These calculated values have been blurred a little, so none is exact

Task: estimate the approximate r2SCAN result for Sb in interstitial configuration, q = +3 in BN (F-43m) (zinc-blende) (remark: r2SCAN's barrier changed by -0.38 eV from the smaller supercell to the larger, so it may not be converged in the cell's size).
Answer: migration barrier (in all three dimensions) 5.83 eV

Task: estimate the approximate HSE06 result for the -3 state of the Sc_Y–V_Y complex in Y2O3 (bixbyite).
Answer: hopping barrier for long-range diffusion (in all three dimensions) 2.29 eV

Task: estimate the approximate HSE06 result for mobile interstitial Ar, q = 0 in Sc2O3 (Ia-3) (bixbyite).
Answer: activation energy for migration (in all three dimensions) 2.77 eV

Q: What does approximate HSE06 give for vacancy-assisted N on O sites (with V_O) [+1] in hexagonal La2O3?
A: The diffusion barrier (within the (0 0 1) plane) is 0.44 eV.

Q: What does approximate r2SCAN give for mobile interstitial He carrying total charge 0 in tetragonal SrTiO3?
A: The migration barrier (in all three dimensions) is 0.91 eV.

Task: estimate the approximate HSE06 result for Ti in interstitial configuration [+2] in SiC (4H, unpaired electrons: 2).
Answer: activation energy for migration (within the (0 0 1) plane) 3.65 eV

Q: What does approximate HSE06 give for interstitial Ta atoms in charge state +5 in Y3Al5O12 (Ia-3d) (garnet) (remark: In r2SCAN a form with the displaced host atom further from the guest, or the host further rearranged, lies up to 0.5 eV below the lowest compact form)?
A: The hopping barrier for long-range diffusion (in all three dimensions) is 2.05 eV.

Q: What does approximate r2SCAN give for F on interstitial sites in Al (Fm-3m) (fcc)?
A: The migration enthalpy (in all three dimensions) is 0.19 eV.